# Estimates from a network trained on simulations for real and hypothetical materials (not calculations)

Task: estimate the ML-DFT (r2SCAN) result for orthorhombic BaGa2Pt4 in #36.
Answer: shear modulus 38.6 GPa

Q: What does ML-r2SCAN+rVV10 give for Rb2PaI4Br2 in C2/m?
A: The hole mass is 38 m_e.

Q: What does ML-r2SCAN+rVV10 give for amorphous Si52Te48 (remark: a learned potential made the glass)?
A: The formation energy is 0.07 eV/atom.

Q: What does ML-r2SCAN+U give for MnScGaO4 in Imma (remark: without LO-TO splitting)?
A: The top optical phonon is 665 cm-1.